Approximate values: calculated results with some random noise added.

Question: For the Al0.5Ga0.5As/GaAs(001) heterojunction with an interfacial C_As defect (areal density 1.56 × 10¹⁴ cm⁻²), what is the energy to transfer the dopant from the Al0.5Ga0.5As interior to the interface in approximate hybrid DFT (HSE06)? Answer: -0.06 eV.
The approximate DFT (r2SCAN) data give the E_seg (from bulk Ge) for a substitutional Sn impurity (Ge or Si site) at the Ge-on-Si(111) interface (areal density 1.95 × 10¹⁴ cm⁻²) as -0.13 eV.
Note on Sn_Al, Sn_Ga or Sn_In at the In0.5Al0.5As/In0.5Ga0.5As(001) interface (areal density 1.44 × 10¹⁴ cm⁻²): energy to transfer the dopant from the In0.5Ga0.5As interior to the interface with approximate DFT (r2SCAN) is 0.04 eV.
With exchange and correlation described by approximate DFT (r2SCAN), the energy to transfer the dopant from the Al0.25Ga0.75As interior to the interface for interstitial Cu at the Al0.25Ga0.75As/GaAs(001) interface (areal density 1.56 × 10¹⁴ cm⁻²) is 0.0 eV.
In approximate hybrid DFT (HSE06), the E_seg (from bulk Ge) associated with a substitutional Bi impurity (Ge or Si site) at the Ge-on-Si(001) interface (areal density 1.69 × 10¹⁴ cm⁻²) is about -0.08 eV.
The approximate DFT (r2SCAN) functional places the energy to transfer the dopant from the Al0.25Ga0.75As interior to the interface for Sb in place of As at the interface of Al0.25Ga0.75As on GaAs(001) (1.56×10¹⁴ per cm²) at -0.06 eV.
As for S in place of Ge or Si at the interface of Si on Si0.75Ge0.25(001) (1.66×10¹⁴ per cm²) (remark: the alloy is an ordered stand-in), the energy to transfer the dopant from the Si0.75Ge0.25 interior to the interface with approximate hybrid DFT (HSE06) comes out at 0.0 eV.
Approximate DFT (r2SCAN) puts the energy to transfer the dopant from the Si0.75Ge0.25 interior to the interface for Te in place of Ge or Si at the interface of Si on Si0.75Ge0.25(001) (1.66×10¹⁴ per cm²) (remark: the alloy is an ordered stand-in) at about -0.06 eV.
If approximate hybrid DFT (HSE06) is used for Mn_Al, Mn_Ga or Mn_In at the In0.5Al0.5As/In0.5Ga0.5As(001) interface (areal density 1.44 × 10¹⁴ cm⁻²), the resulting energy to transfer the dopant from the In0.5Ga0.5As interior to the interface is about 0.0 eV.
For B in place of Al, Ga or In at the interface of In0.5Al0.5As on In0.5Ga0.5As(001) (1.44×10¹⁴ per cm²), approximate DFT (r2SCAN) gives the energy to transfer the dopant from the In0.5Al0.5As interior to the interface as about 0.0 eV.
Here the energy to transfer the dopant from the GaN interior to the interface for Mg in place of Ga or In at the interface of In0.25Ga0.75N on GaN(0001) (2.85×10¹⁴ per cm²) is given by approximate hybrid DFT (HSE06) as about -0.1 eV.
This section concerns magnesium substituted for aluminum or gallium at the interface between AlAs and the GaAs(001) substrate (areal density 1.56 × 10¹⁴ cm⁻²), whose energy to transfer the dopant from the AlAs interior to the interface in approximate DFT (r2SCAN) is 0.0 eV.
What does approximate hybrid DFT (HSE06) give for the energy to transfer the dopant from the Si0.5Ge0.5 interior to the interface of an interstitial O atom at the Si0.5Ge0.5-on-Si(110) interface (areal density 1.19 × 10¹⁴ cm⁻²) (remark: the alloy is an ordered stand-in)? about 0.08 eV.
Going by approximate DFT (r2SCAN), the energy to transfer the dopant from the In0.5Al0.5P interior to the interface for Fe in place of Al, Ga or In at the interface of In0.5Al0.5P on In0.5Ga0.5P(001) (1.55×10¹⁴ per cm²) should be about -0.13 eV.
Evaluating the E_seg (from bulk Si) for interstitial O at the Ge/Si(110) interface (areal density 1.59 × 10¹⁴ cm⁻²) with approximate DFT (r2SCAN) gives about -0.05 eV.
System: In in place of Ge or Si at the interface of Si0.5Ge0.5 on Si(001) (0.84×10¹⁴ per cm²) (remark: the alloy is an ordered stand-in); functional: approximate DFT (r2SCAN); energy to transfer the dopant from the Si0.5Ge0.5 interior to the interface: 0.0 eV.
[approximate DFT (r2SCAN)] The energy to transfer the dopant from the Al0.25Ga0.75N interior to the interface for tin substituted for aluminum or gallium at the interface between Al0.25Ga0.75N and the GaN(0001) substrate (areal density 2.85 × 10¹⁴ cm⁻²) is about -0.1 eV.
